Learned estimates of DFT results for materials that may not exist.

According to ML-r2SCAN meta-GGA, YTi₂Pd₉ (P-4, #81) has a transverse sound speed of 2.67 km/s.

According to ML-r2SCAN+rVV10, zinc blende Si₀.₅Sn₀.₅ has a transverse sound speed of 2.86 km/s.

At the ML-r2SCAN meta-GGA level, Ce2Ni3Si (Pm-3) shows a transverse sound speed of 2.12 km/s.

At the ML-r2SCAN meta-GGA level, Hf₂VZr₃ (R-3m, #166) shows a transverse sound speed of 2.23 km/s.

At the ML-r2SCAN meta-GGA level, BaNi₄In₈ (I4/mmm, #139) shows a transverse sound speed of 2.26 km/s.

At the ML-r2SCAN meta-GGA level, Zr₃RuIn (P6₃/mmc, #194) shows a transverse sound speed of 2.39 km/s.

According to ML-r2SCAN meta-GGA, Ca₃Ni₄Si₄ (Immm, #71) has a transverse sound speed of 3.31 km/s.

According to ML-r2SCAN meta-GGA, Nb₄GeSb₄ (I4/m, #87) has a transverse sound speed of 2.75 km/s.

According to ML-r2SCAN+U, AgZnNi2F8 (C2/m) has a transverse sound speed of 2.45 km/s.

According to ML-r2SCAN meta-GGA, Y₈TiCoCuPt₆ (R-3, #148) has a transverse sound speed of 1.97 km/s.

At the ML-r2SCAN+rVV10 level, GeSn4O5 (R-3m) shows a transverse sound speed of 2.08 km/s.

According to ML-r2SCAN meta-GGA, Ca₂PdAu (Amm2, #38) has a transverse sound speed of 1.91 km/s.

At the ML-r2SCAN meta-GGA level, Mg₂Co₅GaB₂ (P4/mbm, #127) shows a transverse sound speed of 3.98 km/s.

According to ML-r2SCAN meta-GGA, SmGaOS₂ (Pbcm, #57) has a transverse sound speed of 2.92 km/s.

At the ML-r2SCAN meta-GGA level, CrGe₂ (P6₂22, #180) shows a transverse sound speed of 3.46 km/s.

At the ML-r2SCAN meta-GGA level, Ba₂Mn₄Co₃Sn₄Ru₂Rh₂ (C2/m, #12) shows a transverse sound speed of 2.23 km/s.

At the ML-r2SCAN meta-GGA level, LaHoB₁₂ (P4/mmm, #123) shows a transverse sound speed of 4.62 km/s.

At the ML-r2SCAN meta-GGA level, NaYMgSnS₅ (Cmm2, #35) shows a transverse sound speed of 2.64 km/s.

At the ML-r2SCAN meta-GGA level, HfMg₆TiNb (C2/m, #12) shows a transverse sound speed of 2.97 km/s.

According to ML-r2SCAN meta-GGA, AlHfGe₃ (P-42m, #111) has a transverse sound speed of 2.84 km/s.

At the ML-r2SCAN meta-GGA level, CoNi₂InN (P4/mmm, #123) shows a transverse sound speed of 2.93 km/s.

At the ML-r2SCAN meta-GGA level, BaCd (Cmme) shows a transverse sound speed of 1.32 km/s.

According to ML-r2SCAN meta-GGA, Cu2RhZn3 (P4/mmm) has a transverse sound speed of 2.52 km/s.

According to ML-r2SCAN meta-GGA, RhMnB₃ (P4/nmm, #129) has a transverse sound speed of 4.39 km/s.